Values estimated by a neural network for possibly hypothetical materials

ML-r2SCAN+rVV10 run on monoclinic Cu2GeTe2Se(1 1 0) surface in Cc, monoclinic finished: surface energy per unit area = 0.48 J/m2
ML-r²SCAN run on hexagonal GaNi2Si(0001) surface in P-6m2, hexagonal finished: surface energy per unit area = 1.86 J/m2